Estimates, from a fitted model

Columns: ML-estimated a lattice parameter [Å]; ML-estimated thermal conductivity [W/(m K)]; ML-estimated linear thermal expansion coefficient [ppm/°C]; ML-estimated Debye temperature [K]
Pm-3m Mn3Pd = 3.697 16.9 15.7 350
Ca4Mn3Si3O15 (P6_3/m, No. 176) = 9.47 4.61 8.1 610
I4/m Ba5Sm8Zn4O21 = 8.13 1.78 13.2 370
HfZrNiMo (Pm-3m, No. 221) = 3.903 20.4 8.0 250
I4mm EuAl3Ni = 4.495 20.5 14.0 340
P-62m CaAgP0.96Sb0.04 = 7.48 1.86 16.2 320
I-42m SrP2W4O16 = 8.66 2.68 8.4 340
F-43m Ho2RhMg3 = 9.43 19.3 14.9 240
K3Au3S2 (R-3m, No. 166) = 6.69 1.14 36.7 140
Mn3P7 (Im-3m, No. 229) = 6.88 12.4 9.2 690
Tb2YSbO7 (Fd-3m, No. 227) = 9.96 1.58 8.4 490
Sr2InClO3 (P4/nmm, No. 129) = 4.113 2.74 13.5 340
CsGeW2O8 (P-3m1, No. 164) = 6.154 2.28 11.6 260
Rb2TlKF6 (R-3m, No. 166) = 7.72 1.31 26.1 210
I-4 CdCl4Ga = 7.40 0.97 21.8 160
Ce4WCd (F-43m, No. 216) = 11.51 0.95 11.3 160
V8Rh (I4/mmm, No. 139) = 5.642 22.4 8.9 420
Ba2CaSeO6 (Fm-3m, No. 225) = 8.35 3.08 11.7 450
FeSn2S6N6 (P-3, No. 147) = 8.48 3.10 17.5 230
FeCoMo3O8 (P6_3mc, No. 186) = 5.717 4.40 8.1 450
P4/nmm LaHoTe = 4.346 6.9 12.3 190
K0.9Rb1.1SnCu3F12 (R-3m, No. 166) = 7.81 1.58 18.5 290
Ba2Ca2Sr3HgO8 (P4/mmm, No. 123) = 4.353 1.31 13.5 340
BaInGeH (P3m1, No. 156) = 4.510 3.10 15.1 260
Co1.84Fe0.16CrGa (F-43m, No. 216) = 6.053 8.7 12.3 390
ZrC0.9O0.1 (Fm-3m, No. 225) = 5.212 27.1 7.5 680
Fe0.91Ir0.09Si (P2_13, No. 198) = 5.684 5.5 10.8 620
Al0.9Mg0.1 (I4/mmm, No. 139) = 8.53 97 21.0 430
Pd0.92Al0.08 (Fm-3m, No. 225) = 7.08 48.2 12.2 280
gold triiodide (R-3, No. 148) = 7.68 0.67 34.8 100
SrZrFeAs3O12 (R-3, No. 148) = 7.81 2.68 6.2 400
SrPdSb (P6_3/mmc, No. 194) = 4.513 19.1 16.7 220